Machine-learning estimates, not calculations

ML-estimated r²SCAN+rVV10 gives Pm-3m FeNi3(110) on Pm-3m TmAu(111) a work of separation of 3.29 J/m².

ML-estimated r²SCAN+rVV10 predicts that Immm LiC(101) on Fm-3m PbS(100) has a work of separation of 0.38 J/m².

ML-estimated r²SCAN+rVV10 predicts that a film of P6_3/mmc Ti2AlN(0001) on Fm-3m Ni(110) has a work of separation of 5.7 J/m².

ML-estimated r²SCAN+rVV10 predicts that a film of R-3m Bi(01-12) on P6/mmm YbSi2(11-21) has a work of separation of 0.89 J/m².

ML-estimated r²SCAN+rVV10 gives a film of Fddd TiSi2(010) on P-6m2 TaN(10-11) a work of separation of 3.43 J/m².

ML-estimated r²SCAN+rVV10 predicts that a film of Fm-3m NdSe(100) on Pnma MoO3(100) (remark: this method failed a lab check: work of separation) has a work of separation of 1.69 J/m².

ML-estimated r²SCAN+rVV10 predicts that a film of I-42d CuAlTe2(110) on P-3m1 BaMg2P2(0001) has a work of separation of 0.63 J/m².

ML-estimated r²SCAN+rVV10 predicts that a film of P-6m2 NbN(10-12) on Pnma Mg2SiO4(100) (remark: this method failed a lab check: work of separation) has a work of separation of 1.9 J/m².

ML-estimated r²SCAN+rVV10 predicts that a film of I-4 Zr3Te(110) on Pm-3m NiAl(110) has a work of separation of 3.67 J/m².

ML-estimated r²SCAN+rVV10 predicts that a film of Fdd2 PtF4(010) on R-3c LaAlO3(0001) has a work of separation of 1.16 J/m².

ML-estimated r²SCAN+rVV10 predicts that a film of P4_12_12 Ti5Si4(101) on Ibam Ba2ZnAs2(010) (remark: this method failed a lab check: work of separation) has a work of separation of 1.22 J/m².

ML-estimated r²SCAN+rVV10 gives a film of Fm-3m YB12(110) on Pca2_1 HfO2(110) (remark: this method failed a lab check: work of separation) a work of separation of 2.85 J/m².